Approximate values from a learned model for materials that may not exist:

* InGaAs (In fraction 0.25)/AlGaSb (Al fraction 0.6875) heterojunction (substrate: InP(001)): ML-HSE06+SOC (remark: this method failed a lab check) barrier height for holes going from In0.25Ga0.75As to Al0.6875Ga0.3125Sb -0.5 eV
* InGaP (In fraction 0.75)/HgZnSe (Hg fraction 0.125) heterojunction (substrate: InAs(001)): ML-HSE06+SOC (remark: this method failed a lab check) barrier height for holes going from In0.75Ga0.25P to Hg0.125Zn0.875Se 0.2 eV
* Hg0.5Mg0.5S0.5Te0.5/InGaSb (In fraction 0.1875) heterojunction (substrate: InAs0.4375Sb0.5625(001)): ML-HSE06+SOC (remark: this method failed a lab check) barrier height for holes going from Hg0.5Mg0.5S0.5Te0.5 to In0.1875Ga0.8125Sb -1.0 eV
* In0.8125Al0.1875As0.5P0.5/Al0.8125Ga0.1875As on GaAs(001): ML-HSE06+SOC (remark: this method failed a lab check) barrier height for holes going from In0.8125Al0.1875As0.5P0.5 to Al0.8125Ga0.1875As 0.3 eV
* Zn0.875Mg0.125S0.4375Se0.5625/GaAs heterojunction (substrate: Ge(001)): ML-HSE06+SOC (remark: this method failed a lab check) barrier height for holes going from Zn0.875Mg0.125S0.4375Se0.5625 to GaAs -1.2 eV
* InGaAs (In fraction 0.4375)/InGaAs (In fraction 0.25) heterojunction (substrate: GaAs(001)): ML-HSE06+SOC (remark: this method failed a lab check) barrier height for holes going from In0.4375Ga0.5625As to In0.25Ga0.75As 0.1 eV
* CdS0.375Se0.5625Te0.0625/InAs heterojunction (substrate: InP(001)): ML-HSE06+SOC (remark: this method failed a lab check) barrier height for holes going from CdS0.375Se0.5625Te0.0625 to InAs -0.9 eV
* InGaP (In fraction 0.8125)/Hg0.25Cd0.75S0.875Te0.125 heterojunction (substrate: In0.875Al0.125As(001)): ML-HSE06+SOC (remark: this method failed a lab check) barrier height for holes going from In0.8125Ga0.1875P to Hg0.25Cd0.75S0.875Te0.125 0.4 eV
* AlGaSb (Al fraction 0.75)/AlGaSb (Al fraction 0.1875) heterojunction (substrate: InP(110)): ML-HSE06+SOC (remark: this method failed a lab check) barrier height for holes going from Al0.75Ga0.25Sb to Al0.1875Ga0.8125Sb -0.2 eV
* InGaAs (In fraction 0.875)/In0.25Al0.375Ga0.375As heterojunction (substrate: AlAs0.5P0.5(110)): ML-HSE06+SOC (remark: this method failed a lab check) barrier height for holes going from In0.875Ga0.125As to In0.25Al0.375Ga0.375As 0.4 eV
* CdZnO (Cd fraction 0.25)/AlGaN (Al fraction 0.875) heterojunction (substrate: GaN(0001)): ML-HSE06+SOC (remark: this method failed a lab check) barrier height for holes going from Cd0.25Zn0.75O to Al0.875Ga0.125N 0.7 eV
* AlSb/In0.75Al0.25As0.375P0.625 heterojunction (substrate: InP(001)): ML-HSE06+SOC (remark: this method failed a lab check) barrier height for holes going from AlSb to In0.75Al0.25As0.375P0.625 0.8 eV
* InGaAs (In fraction 0.75)/AlAsP (P fraction 0.1875) heterojunction (substrate: AlAs0.6875Sb0.3125(001)): ML-HSE06+SOC (remark: this method failed a lab check) barrier height for holes going from In0.75Ga0.25As to AlAs0.8125P0.1875 0.6 eV
* In0.25Al0.75As0.375P0.625/In0.25Ga0.75As0.9375P0.0625 heterojunction (substrate: GaAs(001)): ML-HSE06+SOC (remark: this method failed a lab check) barrier height for holes going from In0.25Al0.75As0.375P0.625 to In0.25Ga0.75As0.9375P0.0625 -0.7 eV
* In0.25Al0.625Ga0.125Sb/Al0.375Ga0.625Sb on In0.625Al0.375As(001): ML-HSE06+SOC (remark: this method failed a lab check) barrier height for holes going from In0.25Al0.625Ga0.125Sb to Al0.375Ga0.625Sb 0.0 eV
* AlAsP (P fraction 0.6875)/GaP heterojunction (substrate: GaAs(001)): ML-HSE06+SOC (remark: this method failed a lab check) barrier height for holes going from AlAs0.3125P0.6875 to GaP -0.5 eV